# Properties predicted by machine learning for possibly hypothetical materials

At the ML-hybrid DFT (HSE06) level, chlorine replacing selenium (ClSe) in cadmium phosphorus triselenide (Cd₂P₂Se₆) [R-3] (remark: further charges may be stable) shows a transition level ε(-1/0) measured down from the CBM of 1.05 eV.
At the ML-hybrid DFT (HSE06) level, magnesium replacing aluminum (MgAl) in Rh2O3(II)-type aluminium oxide (remark: further charges may be stable) shows a transition level ε(-1/0) measured down from the CBM of 6.22 eV.